Compound & Space group & Functional & Absorptive part of the interband relative permittivity at 0.75 eV \\
\hline
BaCu$_{2}$Zn & R-3m & ML-DFT-r2SCAN & 32.4 \\